Machine-learning estimates for known or invented materials (not calculations).

- rhombohedral Mn4 Ta1 Zr1 [R3m]: ML-r²SCAN mean sound speed 3.46 km/s
- tetragonal ordered LaIr2Sb0.5As1.5 [P-4m2]: ML-r²SCAN reflectance (650 nm) 46.7 %
- CaP6N12H4 [Fmm2]: ML-r²SCAN shifted to the HSE06 gap + spin-orbit coupling refractive index at long wavelengths 1.88
- monoclinic Cu2 Ga3 In10 Rb3 Te22 [P21], (101) slab: ML-r²SCAN+rVV10 tensile surface stress averaged over directions 0.18 N/m
- cubic Au2 Co1 In1 [Fm-3m]: ML-r²SCAN reflectance (633 nm) 62.0 %
- tetragonal Fe1 Ir9 Pt2 [P4/mmm]: ML-r²SCAN Young's modulus 449 GPa
- tetragonal As1 Ca1 Fe1 O5 [P-42m]: ML-r²SCAN+U highest longitudinal phonon frequency at gamma 905 cm-1
- monoclinic Bi1 Li5 O5 [C2/m]: ML-r²SCAN shifted to the HSE06 gap refractive index at 589 nm 1.92